MgO₃Ti in P4mm, No. 99 / ML-HSEsol / density 3.56 g/cm³
Na3Pu2TiS6 in C2/m / ML-vdW-DF-cx / density 5.19 g/cm³